Neural-network predictions for real and hypothetical materials.

barium hexafluoroantimonate (BaSb2F12) (P-1), substitutional germanium impurity at the antimony site by ML-hybrid DFT (HSE06) (remark: further charges may be stable) => transition level above valence band (0/-1) 2.43 eV
AuCl (I41/amd), S on Cl's site by ML-DD-RSH-CAM (remark: further charges may be stable) => transition level above valence band (0/-1) 1.66 eV